compound	method	remark	Young's modulus [GPa]
amorphous Fe67Si20B5Hf8	ML-DFT (r2SCAN)	a learned potential made the glass; the modulus is about 15% above a fully relaxed glass's	153
non-crystalline tantalum silicon aluminum oxide (Ta₀.₅₃Si₀.₃₇Al₀.₁O₂.₂₁₅)	ML-r²SCAN+rVV10	a learned potential made the glass	76
a-Ni-Sn-Al-B (25 at.% Sn, 18 at.% Al and 6 at.% B, balance Ni)	ML-DFT (r2SCAN)	a learned potential made the glass; the modulus is about 15% above a fully relaxed glass's	94
non-crystalline Si-B-O (cation ratio Si:B = 83:17)	ML-r²SCAN+rVV10	a learned potential made the glass	55
non-crystalline HZO (Zr:Hf = 90:10)	ML-r²SCAN+rVV10	a learned potential made the glass	142
non-crystalline Ge-Te-As-S (22 at.% Te, 21 at.% As and 10 at.% S, balance Ge)	ML-r²SCAN+rVV10	a learned potential made the glass	38
a-Ta-Ni-Al (25 at.% Ni and 23 at.% Al, balance Ta)	ML-DFT (r2SCAN)	a learned potential made the glass; the modulus is about 15% above a fully relaxed glass's	150
non-crystalline zirconium bismuth lanthanum oxide (Zr₀.₅₂Bi₀.₂₆La₀.₂₂O₁.₇₆)	ML-r²SCAN+rVV10	a learned potential made the glass	89
a-Mo-Si-Co (20 at.% Si and 17 at.% Co, balance Mo)	ML-DFT (r2SCAN)	a learned potential made the glass; the modulus is about 15% above a fully relaxed glass's	193
amorphous Mo45Hf28W27 oxide	ML-r²SCAN+rVV10	a learned potential made the glass	48
non-crystalline Ta-Ga-Pb-O (cation ratio Ta:Ga:Pb = 85:8:7)	ML-r²SCAN+rVV10	a learned potential made the glass	83
non-crystalline zirconium lanthanum aluminum oxide (Zr₀.₆₂La₀.₃₃Al₀.₀₅O₁.₈₁)	ML-r²SCAN+rVV10	a learned potential made the glass	113
a-Cu-Zr-P-Ta (30 at.% Zr, 22 at.% P and 14 at.% Ta, balance Cu)	ML-DFT (r2SCAN)	a learned potential made the glass; the modulus is about 15% above a fully relaxed glass's	129
non-crystalline B-doped La₂O₃ (23 cation % B)	ML-r²SCAN+rVV10	a learned potential made the glass	76
non-crystalline zirconium calcium aluminum oxide (Zr₀.₅₆Ca₀.₄Al₀.₀₄O₁.₅₈)	ML-r²SCAN+rVV10	a learned potential made the glass	107
non-crystalline Si-Zr-La (23 at.% Zr and 21 at.% La, balance Si)	ML-DFT (r2SCAN)	a learned potential made the glass; the modulus is about 15% above a fully relaxed glass's	93
non-crystalline aluminum silicon barium lanthanum oxide (Al₀.₃₄Si₀.₂₉Ba₀.₂₁La₀.₁₆O₁.₅₄)	ML-r²SCAN+rVV10	a learned potential made the glass	70
non-crystalline S-Ga (16 at.% Ga, balance S)	ML-r²SCAN+rVV10	a learned potential made the glass	16
amorphous Si37Hf33Zr25W5 oxide	ML-r²SCAN+rVV10	a learned potential made the glass	92
non-crystalline Se-Ge-Si-Bi (31 at.% Ge, 15 at.% Si and 10 at.% Bi, balance Se)	ML-r²SCAN+rVV10	a learned potential made the glass	29
amorphous Hf75Al17La8 oxide	ML-r²SCAN+rVV10	a learned potential made the glass	142
amorphous Al36Si31Hf29La4 oxynitride with 20% N	ML-r²SCAN+rVV10	a learned potential made the glass	134
amorphous Ti29Se22Pb49	ML-r²SCAN+rVV10	a learned potential made the glass	38
non-crystalline In-Mg-O (cation ratio In:Mg = 77:23)	ML-r²SCAN+rVV10	a learned potential made the glass	113